{"compound": "MgSn2IrRh", "space_group": "Pbam, orthorhombic", "method": "ML-r²SCAN", "ρ × λ (best axis) [×10⁻¹⁶ Ω m²]": 13}
{"compound": "SrCaIr2Ga2", "space_group": "P-3m1, trigonal", "method": "ML-r²SCAN", "ρ × λ (best axis) [×10⁻¹⁶ Ω m²]": 15}
{"compound": "Ba2Ac6SbAs3Au28", "space_group": "P1, triclinic", "method": "ML-r²SCAN", "ρ × λ (best axis) [×10⁻¹⁶ Ω m²]": 28}
{"compound": "W7Ir6B8", "space_group": "P6/m, hexagonal", "method": "ML-r²SCAN", "ρ × λ (best axis) [×10⁻¹⁶ Ω m²]": 12}
{"compound": "Y2NiSn2", "space_group": "C2/m, monoclinic", "method": "ML-r²SCAN", "ρ × λ (best axis) [×10⁻¹⁶ Ω m²]": 21}
{"compound": "PdSn4Se8", "space_group": "R-3m, rhombohedral", "method": "ML-r²SCAN", "ρ × λ (best axis) [×10⁻¹⁶ Ω m²]": 42}
{"compound": "La7Te4Ir2Pt9", "space_group": "Ama2, orthorhombic", "method": "ML-r²SCAN", "ρ × λ (best axis) [×10⁻¹⁶ Ω m²]": 27}
{"compound": "Sr3V3Ru10B4", "space_group": "Amm2, orthorhombic", "method": "ML-r²SCAN", "ρ × λ (best axis) [×10⁻¹⁶ Ω m²]": 11}
{"compound": "Sr3GaFe3CoSi5", "space_group": "P4/mmm, tetragonal", "method": "ML-r²SCAN", "ρ × λ (best axis) [×10⁻¹⁶ Ω m²]": 23}
{"compound": "Ta2GaIrAu2", "space_group": "I4/mcm, tetragonal", "method": "ML-r²SCAN", "ρ × λ (best axis) [×10⁻¹⁶ Ω m²]": 18}
{"compound": "Sc4Co2CuGe", "space_group": "R-3m, rhombohedral", "method": "ML-r²SCAN", "ρ × λ (best axis) [×10⁻¹⁶ Ω m²]": 19}
{"compound": "CsHf4In2Ag2Au", "space_group": "C2, monoclinic", "method": "ML-r²SCAN", "ρ × λ (best axis) [×10⁻¹⁶ Ω m²]": 22}
{"compound": "Pd3Fe4Ga2", "space_group": "C2/m, monoclinic", "method": "ML-r²SCAN", "ρ × λ (best axis) [×10⁻¹⁶ Ω m²]": 10}
{"compound": "YNiGa4", "space_group": "Cmcm, orthorhombic", "method": "ML-r²SCAN", "ρ × λ (best axis) [×10⁻¹⁶ Ω m²]": 12}
{"compound": "IrSnAs", "space_group": "Pmn2_1, orthorhombic", "method": "ML-r2SCAN+rVV10", "ρ × λ (best axis) [×10⁻¹⁶ Ω m²]": 17}
{"compound": "C8As2P3", "space_group": "Cmmm, orthorhombic", "method": "ML-r2SCAN+rVV10", "ρ × λ (best axis) [×10⁻¹⁶ Ω m²]": 28}
{"compound": "V8Co2C3Al3", "space_group": "P-3m1, trigonal", "method": "ML-r²SCAN", "ρ × λ (best axis) [×10⁻¹⁶ Ω m²]": 18}
{"compound": "Sc4Cu15In", "space_group": "P4/mmm, tetragonal", "method": "ML-r²SCAN", "ρ × λ (best axis) [×10⁻¹⁶ Ω m²]": 11}
{"compound": "PdNi4Se8", "space_group": "P63/mcm", "method": "ML-r²SCAN", "ρ × λ (best axis) [×10⁻¹⁶ Ω m²]": 19}
{"compound": "Mo8RhSn2", "space_group": "C2/m, monoclinic", "method": "ML-r²SCAN", "ρ × λ (best axis) [×10⁻¹⁶ Ω m²]": 16}
{"compound": "Mn5Te8", "space_group": "C2/m, monoclinic", "method": "ML-r2SCAN+rVV10", "ρ × λ (best axis) [×10⁻¹⁶ Ω m²]": 28}
{"compound": "ZrMo2Ge", "space_group": "I4/mcm, tetragonal", "method": "ML-r²SCAN", "ρ × λ (best axis) [×10⁻¹⁶ Ω m²]": 16}
{"compound": "K3Na3Hf4Th4Ti4", "space_group": "R3m, rhombohedral", "method": "ML-r²SCAN", "ρ × λ (best axis) [×10⁻¹⁶ Ω m²]": 27}
{"compound": "Ni3W7O20", "space_group": "C2/m, monoclinic", "method": "ML-r²SCAN", "ρ × λ (best axis) [×10⁻¹⁶ Ω m²]": 32}
{"compound": "Hf2V3Sr", "space_group": "R-3m, rhombohedral", "method": "ML-r²SCAN", "ρ × λ (best axis) [×10⁻¹⁶ Ω m²]": 19}
{"compound": "Fe2Rh3Cu", "space_group": "P-3m1, trigonal", "method": "ML-r²SCAN", "ρ × λ (best axis) [×10⁻¹⁶ Ω m²]": 13}
{"compound": "NdNi2Ge2", "space_group": "P2_1/c, monoclinic", "method": "ML-r²SCAN", "ρ × λ (best axis) [×10⁻¹⁶ Ω m²]": 14}
{"compound": "W2Zn2Al7", "space_group": "C2/m", "method": "ML-r²SCAN", "ρ × λ (best axis) [×10⁻¹⁶ Ω m²]": 16}
{"compound": "YPtGa6", "space_group": "P4/mmm, tetragonal", "method": "ML-r²SCAN", "ρ × λ (best axis) [×10⁻¹⁶ Ω m²]": 16}
{"compound": "LaZr3Ge4PdPt6", "space_group": "C222, orthorhombic", "method": "ML-r²SCAN", "ρ × λ (best axis) [×10⁻¹⁶ Ω m²]": 21}
{"compound": "Sr3InAlSi2", "space_group": "Imm2, orthorhombic", "method": "ML-r²SCAN", "ρ × λ (best axis) [×10⁻¹⁶ Ω m²]": 24}
{"compound": "Ca2Zn3GaIn4", "space_group": "P-4m2, tetragonal", "method": "ML-r²SCAN", "ρ × λ (best axis) [×10⁻¹⁶ Ω m²]": 14}